Machine-learning estimates, not calculations

## TiH$_{2}$ (101) deposited on Mg$_{2}$PN$_{3}$ (100)
surrogate r²SCAN+rVV10 results
remark: this method failed a lab check: work of separation
ideal work of separation (W$_{sep}$): 1.25 J m-2